Machine-learning estimates, not calculations

CoAl(110) on Ti2N(111) (anti-rutile structure) was studied in surrogate r2SCAN+rVV10 (remark: this method has passed no lab check, and failed one on pairs that react), where its interfacial cleavage energy equals 3.11 J/m2.

Within surrogate r2SCAN+rVV10, an AuSn(0001) [P63/mmc]/YRh2(110) [Fd-3m] junction is found to have a work of separation (WoS) of 3.17 J/m2.

Within surrogate r2SCAN+rVV10, a HoRh(110) [Pm-3m]/TaN(10-10) [P-6m2] junction is found to have a work of separation (WoS) of 2.75 J/m2.

Within surrogate r2SCAN+rVV10, a Ta4N5(100) [I4/m]/LaRh(010) [Cmcm] junction is found to have a work of separation (WoS) of 2.36 J/m2.

Within surrogate r2SCAN+rVV10, an InP(110) [F-43m]/Na2Se(110) [Fm-3m] junction is found to have a work of separation (WoS) of 0.52 J/m2.

Within surrogate r2SCAN+rVV10, the Pb(111)–HfO2(111) (baddeleyite structure) interface (remark: this method failed a lab check: a work of adhesion's change between two substrates) is found to have an interfacial cleavage energy of 0.46 J/m2.

Within surrogate r2SCAN+rVV10, a ZnSe(110) [F-43m]/SiO2(100) [P41212] junction is found to have a work of separation (WoS) of 1.3 J/m2.

R-3c ZnCO3(10-14) on R-3c MgCO3(10-14) was studied in surrogate r2SCAN+rVV10, where its work of separation (WoS) equals 1.37 J/m2.

Within surrogate r2SCAN+rVV10, a TaSi2(10-11) [P6422]/PdHg(101) [P4/mmm] junction is found to have a work of separation (WoS) of 2.55 J/m2.

Within surrogate r2SCAN+rVV10, an Ir3Ge7(110) [Im-3m]/V2GaC(0001) [P63/mmc] junction is found to have a work of separation (WoS) of 4.12 J/m2.

Within surrogate r2SCAN+rVV10, P-3m1 SrMg2N2(0001) on Pa-3 ZnSe2(110) is found to have a work of separation (WoS) of 1.2 J/m2.

Within surrogate r2SCAN+rVV10, a ScB12(110) [Fm-3m]/CaCl2(010) [Pnnm] junction (remark: this method failed a lab check: work of separation) is found to have a work of separation (WoS) of 1.01 J/m2.

I4/m Ti5Te4(100) on P4/nmm ZrSiSe(001) was studied in surrogate r2SCAN+rVV10, where its work of separation (WoS) equals 0.24 J/m2.

an YGe3(001) [Cmcm]/Ba4Ta2O9(0001) [P63/m] junction was studied in surrogate r2SCAN+rVV10 (remark: this method failed a lab check: work of separation), where its work of separation (WoS) equals 0.73 J/m2.

Within surrogate r2SCAN+rVV10, the Bi(0001)–C(001) (diamond structure) interface (remark: this method failed its lab check) is found to have an interfacial cleavage energy of 0.69 J/m2.

Within surrogate r2SCAN+rVV10, a Nb2GaC(10-10) [P63/mmc]/MgAu(110) [Pm-3m] junction is found to have a work of separation (WoS) of 1.88 J/m2.